{"compound": "melt-quenched amorphous Si-Mg-O-N (cation ratio Si:Mg = 55:45, N/(N+O) = 0.29)", "method": "ML-r²SCAN", "remark": "a learned potential made the glass", "formation energy [eV/atom]": -2.34}
{"compound": "amorphous Sb82Y12Al6 oxynitride with 36% N", "method": "ML-r²SCAN", "remark": "a learned potential made the glass", "formation energy [eV/atom]": -1.38}
{"compound": "melt-quenched amorphous Ga–Ge–Te (9 at.% Ga, 46 at.% Ge and 45 at.% Te)", "method": "ML-r2SCAN+D3", "remark": "a learned potential made the glass", "formation energy [eV/atom]": -0.01}
{"compound": "melt-quenched amorphous Ga–Ge–As–Te (12 at.% Ga, 24 at.% Ge, 26 at.% As and 38 at.% Te)", "method": "ML-r2SCAN+D3", "remark": "a learned potential made the glass", "formation energy [eV/atom]": -0.02}
{"compound": "melt-quenched amorphous Sr-Si-O-N (cation ratio Sr:Si = 50:50, N/(N+O) = 0.29)", "method": "ML-r²SCAN", "remark": "a learned potential made the glass", "formation energy [eV/atom]": -2.58}
{"compound": "melt-quenched amorphous Ga–Ge–Te (5 at.% Ga, 34 at.% Ge and 61 at.% Te)", "method": "ML-r2SCAN+D3", "remark": "a learned potential made the glass", "formation energy [eV/atom]": 0.02}
{"compound": "amorphous La69As31 oxide", "method": "ML-r²SCAN", "remark": "a learned potential made the glass", "formation energy [eV/atom]": -3.12}
{"compound": "amorphous Ta50Y26As24 oxynitride with 40% N", "method": "ML-r²SCAN", "remark": "a learned potential made the glass", "formation energy [eV/atom]": -2.14}